trigonal TiV4NS2 (P-3m1) was studied in ML-DFT (r2SCAN), where its mean-field critical temperature equals 664 K. orthorhombic BiMg2Se6P (Pnma) was studied in ML-r2SCAN shifted to the HSE06 gap, where its photovoltaic efficiency limit of a 0.5 μm film from direct optical transitions equals 13.3 %. cubic Zr6CuBr15 (Im-3m) was studied in ML-r2SCAN shifted to the HSE06 gap, where its direct absorption edge (α = 1 μm⁻¹) equals 1.30 eV. cubic NdB6(111) with a hexagonal AuSn(10-11) overlayer was studied in ML-r2SCAN+rVV10, where its V_CPD equals 0.49 eV.